Machine-learning estimates, not calculations

the Rh (111)–LaScO<sub>3</sub> (100) interface was studied in surrogate r2SCAN+rVV10 (remark: this method failed a lab check: a work of adhesion's change between two substrates), where its work of separation equals 1.64 J/m2.